Q: What does ML-DFT (LDA) give for NaCa2FeAu2Si3 in Cmcm, no. 63?
A: The K_0 is 80 GPa.